CuPd(110)/LaPO4(010) (monazite type) interface by ML-r²SCAN+rVV10 with HSE06 band edges → electron Schottky barrier 3.98 eV
Sc2ZrN2Se2 (I4/mmm) by ML-r2SCAN → enthalpy of formation -1.94 eV atom⁻¹
weberite-type Nd3NbO7 (Cmcm) by ML-HSE06 (remark: without LO-TO splitting) → highest Γ-point phonon frequency 839 cm^-1
LaYTaI2F9 (R3m) by ML-r²SCAN+rVV10 → mh 2.19 m_e
CaBr2F4 (Fddd) by ML-PBE0 (remark: without LO-TO splitting) → highest Γ-point phonon frequency 465 cm^-1
Rb2Mo3O9(CO3) (P31c), (C_Mo + Mo_C) defect complex, charge: 0 by ML-r2SCAN → antisite pair formation energy (nearby sites) 2.87 eV
Gd2Si3O9 (P6_3/mcm) by ML-r2SCAN (remark: without LO-TO splitting) → highest Γ-point phonon frequency 1109 cm^-1
amorphous 86Al2O3–14La2O3 (mol%) by ML-r²SCAN+rVV10 (remark: a learned potential made the glass) → density 3.75 g cm⁻³
Nb4Pt5Si (Pmmm) by ML-r2SCAN → enthalpy of formation -0.73 eV atom⁻¹
Sc4Ga3GeRh4 (Pm) by ML-r2SCAN (remark: without LO-TO splitting) → highest Γ-point phonon frequency 271 cm^-1
Ca2In2S5 (P2_1) by ML-r²SCAN+rVV10 → bulk modulus 40.1 GPa
Li2V3O5(110) surface (P4_2/m), from the bulk band edges by ML-HSE06 → IP 3.49 eV
Ba6HfMn4TeO18 (R3) by ML-HSE06 → estimated band gap 3.24 eV
orthorhombic SrBi2Ta2O9(100)/monoclinic PbTi3O7(001) by ML-r²SCAN+rVV10 (remark: this method failed a lab check) → work per unit area to separate the interface into two free surfaces 1.44 J m-2
Al0.8125Ga0.1875As0.25Sb0.75–GaSb heterointerface (substrate: GaSb(001)) by ML-HSE06 with spin–orbit coupling (remark: this method failed a lab check) → valence band offset ΔEv (positive if lower in GaSb) -0.45 eV
CsVOBr4 (C2) by ML-HSE06 → estimated band gap 1.83 eV